Estimates, from a fitted model

For each compound: ML-estimated static relative permittivity; ML-estimated θ_D [K]; ML-estimated formation enthalpy per atom [eV/atom]
Ba<sub>5</sub>Ta<sub>1.33</sub>Nb<sub>2.67</sub>O<sub>15</sub> | 33.5 381 -3.26
TbCrTaS<sub>6</sub> | 20.7 295 -1.37
Bi<sub>2</sub>Si<sub>3</sub>S<sub>9</sub> | 16.1 229 -0.62
Ba<sub>2</sub>PClO<sub>4</sub> | 9.5 298 -3.17
CaAl<sub>4</sub>Cu<sub>2</sub>W<sub>3</sub>O<sub>15</sub> | 14.2 553 -2.60
Cu2Mg2OP2 | 17.6 368 -0.98
BeBi<sub>2</sub>O<sub>4</sub> | 29.9 265 -1.71
Al<sub>0.01</sub>Ga<sub>0.99</sub>N | 9.6 633 -0.75